a-Ge0.7Ba0.16Si0.08Zn0.06O1.78 by ML-r2SCAN+rVV10 (remark: a learned potential made the glass) -> elastic modulus (E) 54 GPa
a-Ta0.48Ga0.41Sn0.11O2.035 by ML-r2SCAN+rVV10 (remark: a learned potential made the glass) -> elastic modulus (E) 96 GPa
a-Ta0.76Sc0.15Ge0.09O2.305 by ML-r2SCAN+rVV10 (remark: a learned potential made the glass) -> elastic modulus (E) 94 GPa
a-Sb0.13Te0.87 by ML-r2SCAN+rVV10 (remark: a learned potential made the glass) -> elastic modulus (E) 20 GPa
a-Zr0.28Si0.1Te0.62 by ML-r2SCAN+rVV10 (remark: a learned potential made the glass) -> elastic modulus (E) 29 GPa
a-SiBOxNy (Si:B = 60:40, O:N = 94:6) by ML-r2SCAN+rVV10 (remark: a learned potential made the glass) -> elastic modulus (E) 51 GPa
a-SiLaHfOxNy (Si:La:Hf = 50:47:3, O:N = 75:25) by ML-r2SCAN+rVV10 (remark: a learned potential made the glass) -> elastic modulus (E) 91 GPa
amorphous W37Ga28Si23Zn12 oxide by ML-r2SCAN+rVV10 (remark: a learned potential made the glass) -> elastic modulus (E) 47 GPa
a-Zr0.43Al0.36Ge0.21O1.82 by ML-r2SCAN+rVV10 (remark: a learned potential made the glass) -> elastic modulus (E) 127 GPa
a-AlTiOxNy (Al:Ti = 67:33, O:N = 50:50) by ML-r2SCAN+rVV10 (remark: a learned potential made the glass) -> elastic modulus (E) 176 GPa
amorphous Zn55As27Ge12La6 oxide by ML-r2SCAN+rVV10 (remark: a learned potential made the glass) -> elastic modulus (E) 78 GPa
a-Ca0.79Te0.21O1.21 by ML-r2SCAN+rVV10 (remark: a learned potential made the glass) -> elastic modulus (E) 65 GPa
a-Si0.71La0.23Zr0.06O1.885 by ML-r2SCAN+rVV10 (remark: a learned potential made the glass) -> elastic modulus (E) 69 GPa
a-Ga0.92Zn0.08O1.46 by ML-r2SCAN+rVV10 (remark: a learned potential made the glass) -> elastic modulus (E) 114 GPa
amorphous In67Sn27Ga6 oxide by ML-r2SCAN+rVV10 (remark: a learned potential made the glass) -> elastic modulus (E) 114 GPa
amorphous Ge34Sb23S28Se15 by ML-r2SCAN+rVV10 (remark: a learned potential made the glass) -> elastic modulus (E) 31 GPa